# Predictions of a model fitted to DFT for known or invented materials (not calculations)

ML-r²SCAN+rVV10 run on C9H12N4In2 in Fdd2, no. 43 finished: effective mass of holes = 4 m_0
ML-DD-RSH-CAM run on CdMgAs4 in P2221, no. 17, Cd-on-As antisite (Cd_As) (remark: further charges may be stable) finished: (0/-) defect level above the top of the valence band = 1.2 eV
ML-r²SCAN+rVV10 run on TlCsGe2S3 (1 0 0) surface in C2, no. 5 finished: surface formation energy = 0.2 J/m2
ML-r²SCAN+rVV10 run on CdBe4Ta2Hf10Si8Te4 in P2/m, no. 10 finished: G-modulus = 47 GPa
ML-r²SCAN with HSE06 band edges run on Zr5Si3 on BAs(110) (remark: this method failed a lab check) finished: Schottky barrier height for electrons = 1.3 eV
ML-r²SCAN+rVV10 run on film of Li (110) on TiS3 (001) (remark: this method failed a lab check) finished: W_sep = 2.3 J/m2
ML-DFT-HSE06 run on antimony sulfate in P21/c, no. 14, substitutional C on the Sb site (C_Sb) (remark: further charges may be stable) finished: (0/-) defect level above the top of the valence band = 2.0 eV
ML-DFT-r2SCAN run on Au9Sr2Ba in R-3m, no. 166 finished: G-modulus = 20 GPa
ML-r²SCAN+rVV10 run on BiSrNaO3 in P21/c, no. 14 finished: effective mass of holes = 2.6 m_0
ML-DFT-r2SCAN run on Ca2Sr7O9 in P2/m, no. 10, neutral Ca vacancy defect (v_Ca), Ca-rich conditions finished: ΔE_f = 8.6 eV
ML-DFT-HSE06 run on RbCuPaTe3 in P21/m finished: estimated band-gap energy = 1.5 eV
ML-DFT-r2SCAN run on Ir2CaO5 in Pnma, no. 62, neutral O vacancy defect (v_O), O-rich conditions finished: ΔE_f = 2.8 eV
ML-DFT-r2SCAN run on MnSr2H6 in Fm-3m, no. 225 (remark: without LO-TO splitting) finished: highest optical phonon frequency at Γ = 1619 cm^-1
ML-r²SCAN with HSE06's shift run on amorphous Al0.35Hf0.27B0.22Si0.16O1.715 (remark: a learned potential made the glass; this method failed a lab check) finished: estimated optical band gap (Tauc) = 6.1 eV
an ML model of a dielectric-dependent hybrid + spin-orbit coupling run on β-Ga1.25Al0.75O3/β-AlGaO3, coherently strained to (010)-oriented β-Al0.25Ga1.75O3 (remark: this method failed a lab check) finished: ΔE_v (first layer relative to the second layer) = 0.0 eV
ML-DFT-r2SCAN run on Ti4YAs6 in C2, no. 5 finished: bulk modulus B_0 = 96 GPa
ML-DFT-r2SCAN run on amorphous Hf0.97Al0.03O1.99 (remark: a learned potential made the glass) finished: dielectric constant κ (static) = 19
ML-DFT-r2SCAN run on Tc2CrV2C4 in R3, no. 146 finished: E_form = -0.2 eV per atom
ML-DFT-r2SCAN run on DyHo in P4/mmm, no. 123 (remark: 4f levels left out) finished: estimated band-gap energy = 0.0 eV
ML-DFT-r2SCAN run on CdS (10-10)/ScGa2 interface finished: interface energy = -0.3 J/m2
ML-r²SCAN with HSE06 band edges run on BaGe2P2 in P42mc, no. 105, H at an interstitial site (H_i), growth conditions most conducive to defect formation (remark: further charges may be stable) finished: formation energy for E_F in the middle of the band gap = 1.3 eV
ML-r²SCAN+rVV10 with HSE06 band edges run on cubic LaAlO3 (110)/PbSe (110) heterostructure finished: ΔE_v (film relative to the substrate) = -2.6 eV
ML-DFT-r2SCAN run on amorphous Hf0.31Ge0.37Se0.09S0.23 (remark: a learned potential made the glass) finished: dielectric constant κ (static) = 20
ML-DFT-r2SCAN run on Mn3Dy5 in P4/mmm, no. 123 finished: E_form = 0.0 eV per atom